{"formula": "BaTi5O11", "sg": "P2_1/c, no. 14", "case": "fluorine atom occupying an oxygen lattice site, under the most favorable growth conditions for the defect", "xc": "ML-r2SCAN with HSE06 band edges", "remark": "further charges may be stable", "E_form (EF at midgap) [eV]": -1.23}